* Y24KV7O48 (space group Cm): ML-r²SCAN estimated VBM–CBM gap 0.61 eV